Formula, Symmetry, Functional, Imaginary part of the interband dielectric function at 0.75 eV
Hf4Ti4B2C7, Pnma, ML-r2SCAN, 31.7